tetragonal ordered LiMg0.5Zn0.5F3 (space group P4/mmm); ML-r2SCAN + spin-orbit coupling; SOC-induced conduction-band spin splitting: 0.0 meV
cubic La3Th4CdGa7Rh4 (space group I-43m); ML-r2SCAN; minimum reflectance of the dip: 51.5 %
orthorhombic K2NiWS4 (space group Fddd); ML-r2SCAN+rVV10; spacing of the two lowest CBs: 0.02 eV
Sc3In/H-terminated diamond(110) metal-semiconductor junction; ML-r2SCAN with HSE06 band edges (remark: this method failed a lab check); p-type SBH: 0.64 eV
ScTiAl2Cu3Ag3 (space group P2/m); ML-r2SCAN; density of states at the Fermi energy including spin-orbit interaction: 0.397 per eV per atom
rhombohedral Al3AsSe3 (space group R3m); ML-r2SCAN+rVV10; modulus of elasticity: 77 GPa
amorphous Ge25Sb17Se58; ML-r2SCAN+rVV10 (remark: a learned potential made the glass); mean coordination number ⟨r⟩: 2.7
TaRu(101) on top of Ag2ZnSnS4(110); ML-r2SCAN+rVV10; interfacial dipole: -0.55 eV
monoclinic MnTiO4 (space group P2/c), temperature: 300 K; ML-r2SCAN+U; median v_g (heat carriers): 4.38 km s⁻¹
monoclinic BiAu(CO3)2 (space group C2/c); ML-r2SCAN; ε_ion: 9.5
monoclinic Mn8GeAs2 (space group C2/m); ML-r2SCAN; unscreened plasma energy (minimum over polarisation directions): 1.79 eV
tetragonal CaSmCuO3Cl (space group P4/nmm); ML-r2SCAN (remark: 4f moments left out); d ln μ/d ln V of the magnetic moment μ: 0.06